rhombohedral Cs₃MnCrO₈ (R3m); ML-r2SCAN; Debye temperature of the mean phonon frequency: 647 K
tetragonal GdLa₂O₄Br (P4/mmm); ML-r2SCAN; Debye temperature of the mean phonon frequency: 469 K
Ca6ZrSe8 (Fm-3m); ML-r2SCAN+rVV10; Debye temperature of the mean phonon frequency: 293 K
trigonal LaCaSbO₆ (P3̄); ML-r2SCAN+U; Debye temperature of the mean phonon frequency: 638 K
orthorhombic HoSn₃S₁₀ (Cmcm); ML-r2SCAN; Debye temperature of the mean phonon frequency: 382 K
InSiSb3 (Pnma); ML-r2SCAN; Debye temperature of the mean phonon frequency: 270 K
Be2FeGeSe4S (C2/m); ML-r2SCAN+rVV10; Debye temperature of the mean phonon frequency: 463 K
orthorhombic tantalum(V) fluoride (Pnma); ML-r2SCAN+rVV10; Debye temperature of the mean phonon frequency: 579 K
tetragonal ScMn₄P₂ (P4₂/mnm); ML-r2SCAN; Debye temperature of the mean phonon frequency: 448 K
In3Bi5O12 (I-43m); ML-r2SCAN; Debye temperature of the mean phonon frequency: 541 K
monoclinic Pr₂SiO₅ (P2₁/c); ML-r2SCAN; Debye temperature of the mean phonon frequency: 743 K
olivine magnesium orthogermanate; ML-r2SCAN+U; Debye temperature of the mean phonon frequency: 779 K